Properties predicted by machine learning for possibly hypothetical materials (not calculations):

With ML-RPBE, we obtain for the (0001) surface of Y$_2$Ni$_5$Pd$_5$ (R$\bar{3}$c, #167) a nitrogen adsorption energy calculated with the RPBE functional of -0.2 eV.
With ML-r²SCAN+rVV10, we obtain for AgInMo$_2$O$_8$ (P$\bar{3}$m1, #164) a heat of formation of -1.8 eV per atom.
With ML-r²SCAN+U, we obtain for AlHP$_2$O$_7$ (P2$_1$, #4) an electron effective mass m* of 0.5 mₑ.
With ML-r²SCAN+rVV10, we obtain for a-Ga$_{21}$Ge$_{17}$Se$_{62}$ (remark: a learned potential made the glass) a formation energy of -0.4 eV per atom.
With ML-r2SCAN meta-GGA, we obtain for Eu$_2$Be$_3$Al$_4$Fe$_{29}$Ge$_6$ (I4mm, #107) a heat of formation of -0.1 eV per atom.
Calculations on double perovskite Ca$_2$LuNbO$_6$ with ML-HSE06 hybrid DFT yield an electronic dielectric constant of 4.1.
With ML-r²SCAN+rVV10 with HSE06 band edges, we obtain for the V$_{Mg}$ defect in MgZn$_5$Te$_3$S$_3$ (P$\bar{1}$, #2) (remark: further charges may be stable) an acceptor ionization energy (0/1−) of 0.5 eV.
With ML-r²SCAN+rVV10 with HSE06 band edges, we obtain for the Co(0001)/SrMoO$_4$(112) interface an n-type SBH of 1.0 eV.
Calculations on MnSn$_3$P$_2$Se$_2$ (P$\bar{4}$m2, #115) with ML-r²SCAN+rVV10 yield a predicted band-gap energy of 0.1 eV.
Calculations on the In$_{0.125}$Ga$_{0.875}$As$_{0.1875}$Sb$_{0.8125}$/In$_{0.1875}$Al$_{0.8125}$As$_{0.1875}$Sb$_{0.8125}$ heterojunction, (001) orientation, at the in-plane lattice constant of GaSb with ML-HSE06+SOC (remark: this method failed a lab check) yield an E$_c$(In$_{0.1875}$Al$_{0.8125}$As$_{0.1875}$Sb$_{0.8125}$) - E$_c$(In$_{0.125}$Ga$_{0.875}$As$_{0.1875}$Sb$_{0.8125}$) of 0.7 eV.
Calculations on Ca$_3$Li$_8$Bi (R3m, #160) with ML-r2SCAN meta-GGA yield a plasma energy ħω_p of 3.2 eV.
Calculations on C$_6$H$_{10}$Br$_2$HgN$_2$S$_4$ (P$\bar{1}$, #2) with ML-HSEsol yield a predicted band-gap energy of 3.9 eV.
Calculations on Os$_2$Al$_2$Si (P4/nmm, #129) with ML-r2SCAN meta-GGA yield a heat of formation of -0.5 eV per atom.
Calculations on Tl4PbPu3O12 (Im-3m) with ML-r²SCAN+U yield a compression modulus of 107 GPa.
With ML-r²SCAN+D3, we obtain for a-Ge$_{16}$Sb$_{10}$Se$_{74}$ (remark: a learned potential made the glass) a predicted band gap excluding tail states of 1.6 eV.
With ML-r2SCAN meta-GGA, we obtain for crystalline IrMo on amorphous SiO2 (remark: a learned potential made the glass; this method failed a lab check) an effective gate work function φ$_m$,eff of 4.6 eV.